# Output of a DFT surrogate (not first-principles results)

Calculations on a (10-110) slab of Ba2BO3F in R-3c, no. 167 (from the bulk band edges) with ML-DFT-HSE06 yield an ionization potential of 5.18 eV.

Calculations on Ag4Ca2Si3 in C2/m, no. 12 with ML-DFT-r2SCAN yield a predicted band gap E_g of 0.00 eV.

Calculations on 1L-PdSe2 on a lead (110) electrode with ML-r2SCAN+rVV10 with HSE06 band edges (remark: this method failed a lab check) yield a φ_Bn of 0.66 eV.

Calculations on the barium oxide (100) [Fm-3m]/4H silicon carbide (10-10) interface with ML-r2SCAN+rVV10 (remark: this method failed a lab check) yield a work of interfacial separation of 1.68 J/m^2.

Calculations on RaSrHfSnO6 in F-43m with ML-DFT-r2SCAN yield an isotropic average of the lattice thermal conductivity tensor at 300 K without isotopic disorder (phonon Boltzmann equation, r2SCAN meta-GGA) of 4.0 W m-1 K-1.

With ML-r2SCAN+rVV10 with HSE06 band edges, we obtain for Pt3Sn(111) on YAlO3(100) (orthorhombic perovskite structure) a φ_Bn of 3.87 eV.

With ML-HSE06 + SOC, we obtain for the SiGe (Ge content 84.375%)/SiGe (Ge content 6.25%) heterojunction, strained to GaAs (001) (remark: this method failed a lab check) a barrier height for holes going from Si0.15625Ge0.84375 to Si0.9375Ge0.0625 of 0.44 eV.

With ML-r2SCAN with hybrid band edges, we obtain for a-ErPrO3 on gallium nitride (remark: a learned potential made the glass; this method failed a lab check; 4f levels left out) an electron barrier height of 1.42 eV.